Surrogate-model predictions

sphalerite (zinc sulphide), C substituting for S next to Cl substituting for S (C_{S}–Cl_{S}) by surrogate HSE06 -> E_bind (> 0 is attractive) for C_{S}^{-} + Cl_{S}^{+} ⇌ (C_{S}-Cl_{S})^{0} 0.58 eV
C (Fd-3m), B on C's site next to interstitial H by ML-estimated HSE06 -> E_bind (> 0 is attractive) for B_{C}^{-} + H_{i}^{-} ⇌ (B_{C}-H_{i})^{2-} -1.33 eV
alpha-tin monoxide (P4/nmm), Mg substituting for Sn next to Zr substituting for Sn (Mg_{Sn}–Zr_{Sn}) by estimated HSE06 -> E_bind (> 0 is attractive) for Mg_{Sn}^{0} + Zr_{Sn}^{0} ⇌ (Mg_{Sn}-Zr_{Sn})^{0} 0.08 eV
monoclinic hafnia (P21/c), Ni at an interstitial site next to vanadium at an interstitial site by ML-HSE06 -> E_bind (> 0 is attractive) for Ni_{i}^{+} + vanadium_{i}^{3+} ⇌ (Ni_{i}-vanadium_{i})^{4+} -0.59 eV
4H-SiC (P63mc), B on C's site next to interstitial Be by ML-HSE06 -> E_bind (> 0 is attractive) for B_{C}^{-} + Be_{i}^{2+} ⇌ (B_{C}-Be_{i})^{+} 2.05 eV
zinc-blende SiGe (F-43m), Ag on Si's site next to Bi on Si's site, an ordered alloy by estimated HSE06 -> E_bind (> 0 is attractive) for neutral defects 0.98 eV
bixbyite indium(III) oxide, W substituting for In next to N at an interstitial site (W_{In}–N_{i}) by estimated HSE06 -> E_bind (> 0 is attractive) for neutral defects 2.62 eV
beta-silicon nitride, Zr substituting for Si next to O at an interstitial site (Zr_{Si}–O_{i}) by ML-HSE06 -> E_bind (> 0 is attractive) for Zr_{Si}^{0} + O_{i}^{2-} ⇌ (Zr_{Si}-O_{i})^{2-} 1.25 eV
alpha-quartz silica, H at an interstitial site next to Na at an interstitial site (H_{i}–Na_{i}) by ML-predicted HSE06 -> E_bind (> 0 is attractive) for neutral defects 4.47 eV
zinc-blende gallium arsenide, Hf substituting for Ga next to Ti substituting for Ga (Hf_{Ga}–Ti_{Ga}) by ML-predicted HSE06 -> E_bind (> 0 is attractive) for Fermi energy at mid-gap 0.06 eV
monoclinic IGZO (P2/m), Al substituting for Zn next to Ti substituting for Zn (Al_{Zn}–Ti_{Zn}), ordered alloy phase by ML-predicted HSE06 -> E_bind (> 0 is attractive) for Al_{Zn}^{+} + Ti_{Zn}^{2+} ⇌ (Al_{Zn}-Ti_{Zn})^{3+} -0.59 eV
wurtzite aluminum nitride (P63mc), C substituting for N next to Cr at an interstitial site (C_{N}–Cr_{i}) by surrogate HSE06 -> E_bind (> 0 is attractive) for C_{N}^{-} + Cr_{i}^{+} ⇌ (C_{N}-Cr_{i})^{0} 1.29 eV
wurtzite gallium nitride (P63mc), Re substituting for Ga next to a Ga monovacancy (Re_{Ga}–V_{Ga}) by estimated HSE06 -> E_bind (> 0 is attractive) for Re_{Ga}^{+} + V_{Ga}^{-} ⇌ (Re_{Ga}-V_{Ga})^{0} 2.82 eV
monoclinic ordered Hf0.5Zr0.5O2 (Pc), O monovacancy next to Fe at an interstitial site (V_{O}–Fe_{i}), ordered alloy phase by surrogate HSE06 -> E_bind (> 0 is attractive) for V_{O}^{2+} + Fe_{i}^{3+} ⇌ (V_{O}-Fe_{i})^{5+} -0.49 eV
m-zirconium dioxide, F substituting for O next to K at an interstitial site (F_{O}–K_{i}) by surrogate HSE06 -> E_bind (> 0 is attractive) for F_{O}^{+} + K_{i}^{+} ⇌ (F_{O}-K_{i})^{2+} -0.11 eV
diamond cubic silicon, substitutional S next to vanadium at an interstitial site by estimated HSE06 -> E_bind (> 0 is attractive) for Fermi energy at the valence band edge -0.23 eV
zinc-blende indium phosphide, B substituting for In next to Sr substituting for In (B_{In}–Sr_{In}) by ML-predicted HSE06 -> E_bind (> 0 is attractive) for neutral defects 0.34 eV
alpha-aluminum oxide (R-3c), Lu substituting for Al next to S substituting for O (Lu_{Al}–S_{O}) by surrogate HSE06 -> E_bind (> 0 is attractive) for Fermi energy at mid-gap 0.09 eV
bromellite (beryllium oxide), Mo substituting for Be next to a Be monovacancy (Mo_{Be}–V_{Be}) by ML-HSE06 -> E_bind (> 0 is attractive) for neutral defects 8.47 eV
monoclinic gallium(III) oxide, P substituting for Ga next to N at an interstitial site (P_{Ga}–N_{i}) by estimated HSE06 -> E_bind (> 0 is attractive) for P_{Ga}^{0} + N_{i}^{-} ⇌ (P_{Ga}-N_{i})^{-} 1.24 eV
wurtzite ZnO (P63mc), As on O's site next to Ga on Zn's site by ML-HSE06 -> E_bind (> 0 is attractive) for neutral defects 1.88 eV
sinoite (disilicon dinitride oxide), C substituting for N next to In substituting for Si (C_{N}–In_{Si}) by estimated HSE06 -> E_bind (> 0 is attractive) for C_{N}^{-} + In_{Si}^{-} ⇌ (C_{N}-In_{Si})^{2-} -1.14 eV
zinc-blende ZnTe, Al on Zn's site next to B on Zn's site by ML-estimated HSE06 -> E_bind (> 0 is attractive) for Al_{Zn}^{+} + B_{Zn}^{-} ⇌ (Al_{Zn}-B_{Zn})^{0} 0.49 eV
ZrSiO4 (I41/amd), Li on Zr's site next to Ta on Si's site by surrogate HSE06 -> E_bind (> 0 is attractive) for Li_{Zr}^{+} + Ta_{Si}^{+} ⇌ (Li_{Zr}-Ta_{Si})^{2+} 0.28 eV